Estimates from a network trained on simulations (not simulated directly):

ML-OFR2 gives cubic Cr₃Re₃Si₂ in Pm3̄m an estimated band gap of 0.00 eV. ML-r2SCAN+rVV10 predicts that cubic KMgF₃(100)/cubic ScS(100) (remark: this method failed a lab check) has a work of separation of 0.78 J m⁻². ML-DFT-HSE06 gives Ni4BP in C2/c an estimated band gap of 0.00 eV. ML-DFT-r2SCAN predicts that Pb in Ti at 800 K has a ΔG_seg at grain boundaries of -0.34 eV. ML-DFT-PBEsol predicts that cubic Al₃TlO in P2₁3 has an intrinsic resistivity at 300 K of 36.2 μΩ·cm. ML-r2SCAN with HSE06's shift predicts that glassy indium silicon tungsten lutetium oxide (In₀.₄₂Si₀.₂₈W₀.₁₇Lu₀.₁₃O₁.₈₉₅) (remark: a learned potential made the glass; this method failed a lab check) has an estimated optical band gap (Tauc) of 4.13 eV. ML-r2SCAN and r2SCAN+rVV10 predicts that tetragonal Tl₂PdBr₄ in P4/mmm has a total (electronic + ionic) dielectric constant of 10.0. ML-r2SCAN+rVV10 with HSE06 band edges predicts that a cubic BeSe(111)A/cubic ZnSe(110) stack has a hole barrier from BeSe into ZnSe of -0.03 eV. ML-DFT-r2SCAN gives tetragonal La₁₄Ta₂Cu₅Te in P4/mmm a compression modulus of 40.2 GPa. ML-r2SCAN+rVV10 gives orthorhombic FeP₂(010)/cubic Si(100), lattice match 2 (remark: this method failed a lab check) a work of separation of 2.14 J m⁻². ML-DFT-r2SCAN predicts that rhombohedral MgPd₄Al₃(101̄1) surface in R3 has a CH₃ adsorption energy (r2SCAN) of 0.50 eV. ML-DFT-r2SCAN gives orthorhombic CaScSi₂(100) surface in Cmcm a workfunction of 3.52 eV.